Machine-learning estimates for real and hypothetical materials (not simulated directly):

Compound & Symmetry & Case & Functional & Remark & Result \\
\hline
LaLu0.75Y0.25O3/AgTa0.5Nb0.5O3 on GdScO3(001) & - & - & an ML model of a dielectric-dependent hybrid with spin–orbit coupling & this method failed a lab check & valence band step from AgTa$_{0.5}$Nb$_{0.5}$O$_{3}$ to LaLu$_{0.75}$Y$_{0.25}$O$_{3}$ -0.24 eV \\
Hf$_{5}$W$_{8}$In$_{5}$ & P4$_{2}$/mmc & (112) surface plane & ML-r2SCAN meta-GGA & - & work function 4.03 eV \\
Fr$_{2}$K$_{2}$Sb$_{2}$S$_{6}$ & C2/m & - & ML-r2SCAN+rVV10 & - & CBM effective mass 0.87 mₑ \\
bismuth (0001)/corundum-type indium oxide (01$\bar{1}$2) interface & - & - & ML-r2SCAN+rVV10 with HSE06 band edges & - & n-type Schottky barrier 0.05 eV \\
Sc$_{2}$AuSi$_{2}$ & P4/mbm & - & ML-r2SCAN meta-GGA & without LO-TO splitting & highest-frequency Γ mode without LO–TO splitting 427 cm⁻¹ \\
YHf$_{7}$O$_{16}$ & Fm$\bar{3}$m & (331) surface plane & ML-r2SCAN meta-GGA & - & surface energy per unit area 1.25 J/m^2 \\
LaLuTe3 & P4/mmm & - & ML-r2SCAN+rVV10 & - & estimated bandgap energy 0.00 eV \\
Ag$_{2}$GaRhTi$_{2}$O$_{8}$ & Cmc2$_{1}$ & - & ML-HSE06 hybrid DFT & - & estimated bandgap energy 2.95 eV \\